Read every value below as a machine-learned estimate of what the stated method would give, not as a calculation or measurement. Some random noise has been added.

Result for N on O's site next to Pd on Sn's site in alpha-SnO (P4/nmm), ML-predicted DFT-HSE06 level, binding energy (positive if they attract) (between neutral defects): 0.4 eV.
System: Y on Si's site next to interstitial Nb in diamond cubic Si (Fd-3m); functional: ML-predicted DFT-HSE06; binding energy (positive if they attract) (between neutral defects): 2.6 eV.
Result for a Li–Bi defect pair (Li_Ge–Bi_Ge) in zinc blende SiGe (an ordered alloy), ML-predicted DFT-HSE06 level, binding energy E_b (neutral defects, positive means attraction): 2.7 eV.
The interfacial work of separation (both surfaces relaxed, impurity retained by the one that binds it more strongly) for the titanium nitride (001)/TiO2-terminated strontium titanate (001) junction incorporating an amount of N equivalent to 0.19 ML (remark: not checked against measurements), according to ML-predicted DFT-r2SCAN, is about 0.75 J m⁻².
In ML-predicted DFT-HSE06, the binding energy (positive if they attract) (between neutral defects) associated with the barium–beryllium complex (Ba_Ge–Be_Ge) in zinc-blende Si₀.₅Ge₀.₅ (F4̄3m, #216, an ordered alloy) is 1.13 eV.
Within ML-predicted DFT-HSE06, the binding energy (positive if they attract) (between neutral defects) for Ag on Ga's site next to interstitial Pt in zinc-blende GaP (F-43m) comes to 2.1 eV.
We consider H on S's site next to interstitial Cr in 2H-MoS2 (P63/mmc), for which the ML-predicted DFT-HSE06 association energy for neutral pair from neutral constituents (> 0 is attractive) is 1.4 eV.
The entry for interstitial vanadium next to interstitial vanadium in 2H-WS2 (P63/mmc) records the ML-predicted DFT-HSE06 E<sub>bind</sub> (neutral pair from neutral constituents, positive if bound) as 1.69 eV.
Note on one Hf atom adsorbed on the sheet in the first coordination shell of an extra Zn atom on the monolayer in single-layer tungsten disulfide (remark: all defects neutral): binding energy with ML-predicted DFT-HSE06 is 1.7 eV.
For F on S's site next to interstitial Na in zinc-blende ZnS (F-43m), the ML-predicted DFT-HSE06 binding energy (positive if they attract) (between neutral defects) is 1.5 eV.
Going by ML-predicted DFT-HSE06, the binding energy of the added interstitial for the complex formed when interstitial Zr joins the N3V complex in diamond-cubic germanium (Fd-3m, cubic) (remark: all defects neutral) should be 4.7 eV.
We report the ML-predicted DFT-r2SCAN best-site segregation energy for Ge occupying one Si site at an interface site in the TiOs (relaxed from COD 1537945)/silicon(111) stack (remark: an idealized interface) as about 0.16 eV.
For an interface between trichromium silicide and silicon(110) containing Sb on the Si sublattice (remark: an idealized interface), the ML-predicted DFT-r2SCAN segregation energy (dopant energy at the best interface site minus that inside the semiconductor) is about -1.0 eV.
This section concerns a substitutional Sn atom placed at the amorphous Y<sub>0.8</sub>Al<sub>0.2</sub>O<sub>1.5</sub>-on-silicon(001) interface (remark: an idealized interface; a learned potential made the glass), whose segregation energy (negative when the best interface site is more stable than a site inside the semiconductor) in ML-predicted DFT-r2SCAN is 0.0 eV.
With ML-predicted DFT-r2SCAN, the energy of segregation (dopant at the optimal interface site minus dopant in the semiconductor) for Y<sub>3</sub>Si<sub>5</sub> on germanium(001) with one Al atom in an interstitial position at the interface (remark: an idealized interface) is -2.70 eV.
